Approximate values: calculated results with some random noise added.

With the approximate PBE0 functional, the transition level above valence band (+3/+2) for N on O's site next to N on O's site in cubic Y2O3 (Ia-3) works out to 1.64 eV.
The transition level above valence band (+2/0) obtained with approximate hybrid DFT (HSE06) for a vacancy–tellurium defect pair (V_{As}–Te_{As}) in zinc-blende gallium arsenide (F4̄3m) (remark: the host may rearrange around Te_As–v_As(0); Te_As–v_As can rearrange into a lower defect) is 0.49 eV.
The entry for a hydrogen–hydrogen defect pair (Hᵢ–Hᵢ) in rutile (titanium dioxide) (remark: sensitive to the host's soft mode) records the approximate hybrid DFT (HSE06) transition level above valence band (+2/0) as about 2.7 eV.
The approximate hybrid DFT (HSE06) functional places the transition level above valence band (+2/0) for a silicon–fluorine defect pair (Si_{Sc}–F_{O}) in cubic scandia at 4.2 eV.
Entry for an oxygen–silicon defect pair (Oᵢ–Si_{Hf}) in ordered Hf₀.₅Zr₀.₅O₂ (Pc, compositionally ordered alloy): approximate PBE0 transition level above valence band (+2/0) = about 1.7 eV.
For the transition level above valence band (0/-2) of a silicon–magnesium defect pair (Si_{Hf}–Mg_{Hf}) in hafnia (HfO₂) (Pca2₁) (remark: the host may rearrange around Mg_Hf–Si_Hf(0)), approximate DFT (r2SCAN) yields about 1.6 eV.
Evaluating the transition level above valence band (+1/0) for Si on Ga's site next to a vacancy of Ga in wurtzite GaN (P63mc) with approximate hybrid DFT (HSE06) gives about 1.3 eV.
Modelling tungsten incorporated on the hafnium sublattice (W_{Hf}) in hafnia (HfO₂) (Pca2₁) (remark: some electrons of W_Hf(-4) may be the host's own; some electrons of W_Hf(-6) may be the host's own; W_Hf(-6) may not be converged; the host may rearrange around W_Hf(-6)) with approximate hybrid DFT (HSE06), one finds that the transition level above valence band (-4/-6) is 5.8 eV.
Property: transition level above valence band (+1/0); system: an iron–indium defect pair (Feᵢ–In_{Si}) in diamond cubic silicon; approximate DFT (r2SCAN) value: 0.34 eV.
Modelling a hydrogen–lanthanum defect pair (Hᵢ–La_{Zr}) in monoclinic zirconium dioxide (P2₁/c) with approximate DFT (r2SCAN), one finds that the transition level above valence band (+1/0) is about 0.3 eV.
System: a silicon–calcium defect pair (Si_{Al}–Ca_{La}) in rhombohedral LAO (R3̄c); functional: approximate hybrid DFT (HSE06); transition level above valence band (+1/0): about 0.0 eV.
